Surrogate-model predictions

Q: What does estimated r2SCAN+rVV10 give for η′-Cu6Sn5(100) with a fcc Pb(110) overlayer?
A: The work of separation (WoS) is 1.34 J/m^2.

Q: What does estimated r2SCAN+rVV10 give for RuAl(110) on Sn-ended Ti2SnC(0001) (211 MAX structure) (remark: this method has passed no lab check, and failed one on pairs that react)?
A: The interfacial cleavage energy is 3.05 J/m^2.

Task: estimate the estimated r2SCAN+rVV10 result for cubic HfN(100) with an orthorhombic W2C(111) overlayer.
Answer: work of separation (WoS) 3.64 J/m^2

Task: estimate the estimated r2SCAN+rVV10 result for orthorhombic Fe3C(110) with a tetragonal Ti4O5(100) overlayer.
Answer: work of separation (WoS) 2.93 J/m^2

Task: estimate the estimated r2SCAN+rVV10 result for monoclinic ZrSe3(001) with a trigonal PtSe2(0001) overlayer (remark: this method failed a lab check: work of separation).
Answer: work of separation (WoS) 0.31 J/m^2

Task: estimate the estimated r2SCAN+rVV10 result for P4/mmm MnIr(112) on Pm-3m NbIr3(110).
Answer: work of separation (WoS) 6.2 J/m^2

Q: What does estimated r2SCAN+rVV10 give for hexagonal BN(0001) with a rhombohedral CuAlO2(01-12) overlayer?
A: The work of separation (WoS) is 0.38 J/m^2.

Task: estimate the estimated r2SCAN+rVV10 result for Ru(0001) on S-ended Ti2SC(0001) (211 MAX structure) (remark: this method has passed no lab check, and failed one on pairs that react).
Answer: interfacial cleavage energy 2.49 J/m^2

Q: What does estimated r2SCAN+rVV10 give for a CoAl(110)/SrO(110) stack (remark: this method failed a lab check: a work of adhesion's change between two substrates)?
A: The interfacial cleavage energy is 1.34 J/m^2.

Task: estimate the estimated r2SCAN+rVV10 result for hexagonal MoC(10-10) with a cubic LaPt2(111) overlayer.
Answer: work of separation (WoS) 3.49 J/m^2

Q: What does estimated r2SCAN+rVV10 give for Ag(001) on Si-ended W5Si3(110) (W5Si3 structure) (remark: this method has passed no lab check, and failed one on pairs that react)?
A: The interfacial cleavage energy is 2.02 J/m^2.

Task: estimate the estimated r2SCAN+rVV10 result for Pm-3m SmRh(100) on Fd-3m Si(100) (remark: this method failed a lab check: work of separation).
Answer: work of separation (WoS) 3.93 J/m^2

Q: What does estimated r2SCAN+rVV10 give for fcc Rh(110) with a fcc Al(100) overlayer?
A: The work of separation (WoS) is 4.95 J/m^2.

Task: estimate the estimated r2SCAN+rVV10 result for body-centered tetragonal In(101) with a tetragonal PdHg(110) overlayer.
Answer: work of separation (WoS) 1.76 J/m^2

Task: estimate the estimated r2SCAN+rVV10 result for Pnma Cr3C(011) on Pnma NdRhO3(100) (remark: this method failed a lab check: work of separation).
Answer: work of separation (WoS) 4.34 J/m^2

Q: What does estimated r2SCAN+rVV10 give for cubic PbS(100) with a rock-salt NdTe(100) overlayer (remark: this method failed a lab check: work of separation)?
A: The work of separation (WoS) is 0.73 J/m^2.

Q: What does estimated r2SCAN+rVV10 give for cubic InP(100) with a tetragonal NbPd3(001) overlayer (remark: this method failed a lab check: work of separation)?
A: The work of separation (WoS) is 3.27 J/m^2.

Task: estimate the estimated r2SCAN+rVV10 result for tetragonal SrCu2O2(100) with a δ-Ni2Si(001) overlayer (remark: this method failed a lab check: work of separation).
Answer: work of separation (WoS) 1.85 J/m^2

Q: What does estimated r2SCAN+rVV10 give for cubic YB12(110) with a cubic FeRh(100) overlayer?
A: The work of separation (WoS) is 5.04 J/m^2.

Q: What does estimated r2SCAN+rVV10 give for P4/mmm MnPt(110) on Pm-3m LaPb3(100)?
A: The work of separation (WoS) is 2.25 J/m^2.

Task: estimate the estimated r2SCAN+rVV10 result for tetragonal MnPd(101) with a tetragonal WB(001) overlayer.
Answer: work of separation (WoS) 3.45 J/m^2

Q: What does estimated r2SCAN+rVV10 give for hexagonal ZrB2(0001) with a rhombohedral Bi4Se3(0001) overlayer?
A: The work of separation (WoS) is 3.11 J/m^2.

Task: estimate the estimated r2SCAN+rVV10 result for Na(110) on MoN(0001) (δ-MoN structure) (remark: this method has passed no lab check, and failed one on pairs that react).
Answer: interfacial cleavage energy 1.86 J/m^2

Task: estimate the estimated r2SCAN+rVV10 result for bcc Ta(100) with a fcc Pd(110) overlayer.
Answer: work of separation (WoS) 5.23 J/m^2

Task: estimate the estimated r2SCAN+rVV10 result for Pbcn W2C(101) on Fm-3m LaH2(111).
Answer: work of separation (WoS) 2.76 J/m^2

Q: What does estimated r2SCAN+rVV10 give for bcc Cs(110) with a fcc Pb(111) overlayer?
A: The work of separation (WoS) is 0.56 J/m^2.

Q: What does estimated r2SCAN+rVV10 give for Pm-3m Fe4N(111) on P-3m1 CaI2(0001) (remark: this method failed a lab check: work of separation)?
A: The work of separation (WoS) is 0.11 J/m^2.

Task: estimate the estimated r2SCAN+rVV10 result for Im-3m Nb(110) on Fd-3m ScNi2(110).
Answer: work of separation (WoS) 4.16 J/m^2

Task: estimate the estimated r2SCAN+rVV10 result for P63/mmc Nb4AlC3(0001) on C2/c Nb2O5(100) (remark: this method failed a lab check: work of separation).
Answer: work of separation (WoS) 2.91 J/m^2

Q: What does estimated r2SCAN+rVV10 give for hexagonal PdTe(10-11) with a WC-type MoP(10-10) overlayer?
A: The work of separation (WoS) is 1.63 J/m^2.

Task: estimate the estimated r2SCAN+rVV10 result for rock-salt PaN(111) with a hcp Lu(10-11) overlayer.
Answer: work of separation (WoS) 3.54 J/m^2

Task: estimate the estimated r2SCAN+rVV10 result for PuBr3-type DyCl3(010) with a tetragonal NbPd3(101) overlayer (remark: this method failed a lab check: work of separation).
Answer: work of separation (WoS) 1.18 J/m^2